Machine-learning estimates for known or invented materials (not simulated directly):

We ran ML-r2SCAN+rVV10 on NaMoH2F8 (Cccm, #66) and found that its energy of formation is -2.4 eV/atom.
We ran ML-r2SCAN+rVV10 on Cu3ZnTe4 (P3m1) and found that its energy of formation is -0.1 eV/atom.